- Si1−xGex (x = 0.5)/Sn interface (substrate: Si0.6875Ge0.3125(001)): ML-HSE06+SOC (remark: this method failed a lab check) valence-band edge of Si0.5Ge0.5 above that of Sn -0.63 eV
- Ga2Ni2Cr (space group Pm, No. 6): ML-DFT (r2SCAN) plasma energy ħω_p 2.86 eV
- non-crystalline Mg-Ta-Ni (46 at.% Ta and 4 at.% Ni, balance Mg): ML-DFT (r2SCAN) (remark: a learned potential made the glass) formation energy 0.22 eV/atom
- MgS (space group Fm-3m, No. 225), N_{S}: ML-r2SCAN+rVV10 with HSE06 band edges (remark: further charges may be stable) (0/1-) thermodynamic transition level above the valence band edge 0.77 eV
- C5H2N4 (space group Pca2_1, No. 29), absolute temperature 300 K: ML-DFT (r2SCAN) isotopically pure lattice thermal conductivity 3.07 W/m·K
- MnNbB (space group Fdd2, No. 43), (110) face: ML-DFT (r2SCAN) workfunction 3.75 eV
- Zr5Te4 on GaAs(001): ML-DFT (r2SCAN) γ_int 0.19 J m⁻²
- Rh3RuY2 (space group P6_3/mmc, No. 194), (10-10) face: ML-DFT (r2SCAN) workfunction 3.24 eV
- solid solution of bromine in copper at a temperature of 800 K: ML-DFT (r2SCAN) ΔG_seg at grain boundaries -1.10 eV
- Sn2Ag5Mg9YBa3 (space group P3m1, No. 156): ML-DFT (r2SCAN) plasma energy ħω_p 2.85 eV
- ZnO/InxAl1−xN (x = 0.25) interface (substrate: Al0.0625Ga0.9375N(0001)): ML-HSE06+SOC (remark: this method failed a lab check) valence-band edge of ZnO above that of In0.25Al0.75N 0.30 eV
- Ti4NbZn (space group P21/m): ML-DFT (r2SCAN) compression modulus 119 GPa
- a-SiO2/(Tb,Sc)Ox/a-HfO2 (Tb:Sc = 75:25 in the interlayer): ML-DFT (r2SCAN) (remark: a learned potential made the glass; this method failed a lab check; the HfO2 is largely crystalline) threshold-voltage change (ΔVTH) -0.359 V
- silicon strontium tantalum oxide glass (Si0.49Sr0.34Ta0.17O1.745): ML-DFT (r2SCAN) (remark: a learned potential made the glass) formation energy -3.09 eV/atom
- YAlxLu1−xO3 (x = 0.25)/SrTiO3 interface (substrate: YAlO3(001)): an ML model of a dielectric-dependent hybrid+SOC (remark: this method failed a lab check) conduction-band edge of SrTiO3 above that of YAl0.25Lu0.75O3 -3.07 eV
- CeMg2P2 (space group P-3m1): ML-DFT (r2SCAN) predicted energy gap 0.00 eV